FePt2Be in P4332 was studied in ML-r2SCAN, quasi-harmonic to first order, where its r²SCAN orientation-averaged coefficient of linear thermal expansion at room temperature equals 9.7 ×10⁻⁶ K⁻¹.